* Al2ZnGaB2 (space group C2/m): ML-r2SCAN meta-GGA interband ε2 at 3 eV 18.3